Surrogate-model predictions for materials that may not exist (not calculations):

ML-r2SCAN run on amorphous 40Al2O3-36Na2O-24B2O3 (mol%) (remark: a learned potential made the glass) finished: total dielectric constant (electronic + ionic) = 6.36
ML-r2SCAN run on amorphous 39.7Al2O3-25Y2O3-27.6SiO2-7.8Ta2O5 (mol%) (remark: a learned potential made the glass) finished: estimated E_g including tail states = 4.26 eV
ML-r2SCAN+rVV10 with HSE06 band edges run on film of Ta2AlC(0001) (P63/mmc) on CaO(100) (Fm-3m) (remark: this method failed a lab check) finished: electron barrier height = 1.31 eV
ML-r2SCAN+rVV10 run on BiGaTiS5 (space group P4mm) finished: heat of formation = -0.82 eV/atom
ML-r2SCAN+rVV10 run on film of InS(100) (Pnnm) on Cu(110) (Fm-3m) (remark: this method failed a lab check) finished: W_sep = 1.35 J m-2
ML-r2SCAN run on Cu alloyed with Tl (T = 700 K) finished: grain boundary segregation free energy = -0.73 eV
ML-r2SCAN run on LaMgSbO (space group P4/nmm) (remark: without LO-TO splitting) finished: highest optical phonon frequency at Γ = 412 cm^-1
ML-r2SCAN+rVV10 with HSE06 band edges run on Ti(0001)/single-layer SnS2 junction (remark: this method failed a lab check) finished: electron barrier height = 1.11 eV